A fitted model's guesses for materials that may not exist.

When cubic CoGa3Te4 in P-43m, no. 215 is calculated with ML-r²SCAN+rVV10 and r²SCAN, the largest harvesting figure is 0.2 GPa.

When cubic GaIn7As8 in F-43m, no. 216 is calculated with ML-r²SCAN+rVV10 and r²SCAN, the largest harvesting figure is 0.1 GPa.

We ran ML-r²SCAN+rVV10 and r²SCAN on In3AlSb4 in I-42m and found that its largest harvesting figure is 0.1 GPa.

We ran ML-r²SCAN+U and HSE06 on orthorhombic Ca2SiO4 in Pna2_1, no. 33 and found that its largest harvesting figure is 1.1 GPa.

We ran ML-r²SCAN and HSE06 on monoclinic SnCoTl2S4 in Pc, no. 7 and found that its largest harvesting figure is 0.9 GPa.

When Li2VO2N in Cmc21 is calculated with ML-r2SCAN, the largest harvesting figure is 8.5 GPa.

When cubic HfFeTe in F-43m, no. 216 is calculated with ML-r²SCAN+rVV10 and r²SCAN, the largest harvesting figure is 1.7 GPa.

When tetragonal Y3Ge6N11 in P4bm, no. 100 is calculated with ML-r2SCAN, the largest harvesting figure is 3.6 GPa.